Approximate values from a learned model for real and hypothetical materials (not calculations)

Compound & Symmetry & Method & ε_inf \\
\hline
monoclinic RbCr5O8 & C2/m & ML-HSE06 & 4.40 \\